Rough figures, taken from calculations and perturbed at random

4H-SiC (P63mc), S_C-F_i complex | approximate HSE06 | depth of the 0/-1 level below the CBM: -0.04 eV